We used a machine-learned model to estimate what the named method would give for every value below; these are not calculations or measurements. Some random noise has been added.

At the ML-r2SCAN+rVV10 level, the relaxed interfacial work of separation for Na(110) deposited over Cl at 9.7 atoms per nm² on Sn-ended 211 MAX-type Zr2SnC(0001) (remark: this method has passed no lab check, and failed one on pairs that react) is 1.5 J/m2.
With exchange and correlation described by ML-HSE06, the capture energy (drop in energy on adding one neutral interstitial to the neutral cluster) for silicon containing interstitial W attached to a vacancy decorated with four Al on adjacent substitutional sites is about 2.2 eV.
Evaluating the interface segregation energy (lowest-energy interface site minus semiconductor bulk site) for interstitial Ti placed at the LaCu2 (relaxed from COD 1524225)-on-Si(111) interface (remark: an idealized interface) with ML-r2SCAN gives about -1.0 eV.
The ML-HSE06 prediction for the defect-defect binding energy of an extra H atom between lattice sites immediately neighbouring Cl occupying one Si site in Si (remark: all defects neutral) is 2.0 eV.
Next is an extra Ti atom between lattice sites in the first coordination shell of Re substituting for C in diamond (remark: all defects neutral), where ML-HSE06 puts the defect-pair binding energy at about 5.1 eV.
For one W atom in place of a host Ge atom in the first coordination shell of an interstitial Pd atom in SiGe, we find the ML-HSE06 association energy (energy released on pairing, with all species neutral) to be 1.3 eV.
The short answer is that the ML-HSE06 binding energy (separated minus paired, all defects neutral) for monoclinic ZrO2 with one vanadium atom in place of a host Zr atom sitting right next to the Sc interstitial is 2.6 eV.
